Machine-learning estimates, not calculations

α-quartz SiO2, Mg on Si's site next to a vacancy of Si by ML-HSE06 => binding energy associated with Mg_Si(-2) + v_Si(0) → Mg_Si–v_Si(-2) 2.12 eV
polar orthorhombic HfO2, W_Hf substitutional defect with La substituting for Hf as its nearest neighbour by ML-estimated HSE06 (remark: shallow levels aren't counted) => charge transition level (+1/0) below the conduction band minimum 2.88 eV
anatase TiO2, interstitial Sb atoms in the -1 charge state by ML-predicted HSE06 => long-range migration barrier 1.02 eV
zircon-type ZrSiO4, Cd_Zr-V_O pair by ML-predicted HSE06 (remark: shallow levels aren't counted) => (+1/0) level measured from the valence band maximum 0.63 eV
wurtzite AlN (P63mc), Sn on Al's site next to a vacancy of N by surrogate HSE06 (remark: shallow levels aren't counted) => ε(0/-1) referenced to the valence band edge 4.55 eV
diamond-cubic Ge, F substituting for Ge adjacent to an empty Ge lattice site by ML-predicted HSE06 => fixed-charge binding energy (q = 0) 3.18 eV
α-Al2O3, single Si atom replacing O next to Sn occupying one Al site by ML-predicted HSE06 (remark: shallow levels aren't counted) => +1/0 charge-state transition energy above the VBM 3.49 eV
wurtzite ZnO (P63mc), interstitial Na beside an extra, interstitial Cr atom by surrogate HSE06 => binding energy (positive if they attract) (Cr_i(+2) + Na_i(+1) → Cr_i–Na_i(+3)) -0.77 eV
Hf0.5Zr0.5O2 in hafnia's polar orthorhombic form, with Hf and Zr in alternate (001) planes, nearest-neighbor pair of Y replacing a Zr atom and substitutional In on the Hf sublattice by ML-estimated HSE06 (remark: shallow levels aren't counted) => transition level above valence band (+1/0) 0.51 eV
bixbyite In2O3, W_In substitutional defect with Y at a site normally held by In as its nearest neighbour by surrogate HSE06 => complex binding energy for total charge +3 0.1 eV
silicon, Cl_Si substitutional defect directly beside one S atom in place of a host Si atom by ML-estimated HSE06 => neutral-state association energy 2.7 eV
zinc-blende ZnTe, Si_Zn-V_Te complex by estimated HSE06 => binding energy with the Fermi level at mid-gap 0.58 eV